Learned estimates of DFT results for possibly hypothetical materials (not calculations).

| Formula | Method | Remark | Band offset VBM(InAs) − VBM(In0.625Al0.375As0.8125Sb0.1875) [eV] |
|---|---|---|---|
| interface of InAs with In0.625Al0.375As0.8125Sb0.1875, pseudomorphic on InAs(001) | ML-HSE06 + SOC | this method failed a lab check | -0.05 |